Surrogate-model predictions

Y2C (10-14) with a VB (111) overlayer by estimated r2SCAN+rVV10 => work of separation per unit area 2.7 J/m2
Li3PO4 (010) (lithiophosphate structure) covered by Zn (0001) by estimated r2SCAN+rVV10 (remark: this method failed a lab check: a work of adhesion's change between two substrates) => interface separation energy 0.46 J/m2
Pd (111) with an Ag (111) overlayer by estimated r2SCAN+rVV10 => work of separation per unit area 3.01 J/m2
LiCl (100) with a Bi4Se3 (0001) overlayer by estimated r2SCAN+rVV10 (remark: this method failed a lab check: work of separation) => work of separation per unit area 0.25 J/m2
P4/nmm CuMnAs(100) on Immm Li2PdO2(001) by estimated r2SCAN+rVV10 (remark: this method failed a lab check: work of separation) => work of separation per unit area 1.14 J/m2
BiOF (001) with a SmRh (110) overlayer by estimated r2SCAN+rVV10 (remark: this method failed a lab check: work of separation) => work of separation per unit area 1.4 J/m2
Pnma NiGe(001) on Cmc21 Gd3GaO6(110) by estimated r2SCAN+rVV10 (remark: this method failed a lab check: work of separation) => work of separation per unit area 1.17 J/m2
Y2BiO2 (001) with a hexagonal NbN (10-11) overlayer by estimated r2SCAN+rVV10 => work of separation per unit area 2.41 J/m2
LaCu2 (0001) with a Nb3Sn (111) overlayer by estimated r2SCAN+rVV10 => work of separation per unit area 3.67 J/m2
PdCu3 (100) with a TmAu (100) overlayer by estimated r2SCAN+rVV10 => work of separation per unit area 3.48 J/m2
Pm-3m Sr3BiN(110) on I4/mmm Ba2ZrS4(001) by estimated r2SCAN+rVV10 => work of separation per unit area 0.61 J/m2
Mo2B (101) with a ScB2 (0001) overlayer by estimated r2SCAN+rVV10 => work of separation per unit area 5.73 J/m2
PbTe (100) with an InGaSb2 (001) [zincblende (100)] overlayer by estimated r2SCAN+rVV10 => work of separation per unit area 0.68 J/m2
C2/m TaAs2(10-1) on Fm-3m Li2S(111) by estimated r2SCAN+rVV10 (remark: this method failed a lab check: work of separation) => work of separation per unit area 0.37 J/m2
GaAs (110) with a ScPt (111) overlayer by estimated r2SCAN+rVV10 (remark: this method failed a lab check: work of separation) => work of separation per unit area 1.82 J/m2
MgO (100) with a Ta2B (001) overlayer by estimated r2SCAN+rVV10 (remark: this method failed a lab check: work of separation) => work of separation per unit area 1.39 J/m2
K2PtCl4 (100) with a WSi2 (110) overlayer by estimated r2SCAN+rVV10 (remark: this method failed a lab check: work of separation) => work of separation per unit area 0.45 J/m2
NbSe3 (001) with a Mo3Si (100) overlayer by estimated r2SCAN+rVV10 => work of separation per unit area 2.38 J/m2
LiZn (111) with a NdPt2 (100) overlayer by estimated r2SCAN+rVV10 => work of separation per unit area 2.27 J/m2
Cmce P(010) on Fd-3m Si(110) by estimated r2SCAN+rVV10 => work of separation per unit area 0.85 J/m2
Ti2AlC (0001) with an YAg (111) overlayer by estimated r2SCAN+rVV10 => work of separation per unit area 3.02 J/m2
Ti2AlC (0001) with a Pd3Sn (111) overlayer by estimated r2SCAN+rVV10 => work of separation per unit area 4.24 J/m2
Pm-3m LaSn3(100) on I-4 Cu2ZnSnS4(100) by estimated r2SCAN+rVV10 (remark: this method failed a lab check: work of separation) => work of separation per unit area 1.49 J/m2
CuGaO2 (01-12) with a Pt2Si (100) overlayer by estimated r2SCAN+rVV10 (remark: this method failed a lab check: work of separation) => work of separation per unit area 1.2 J/m2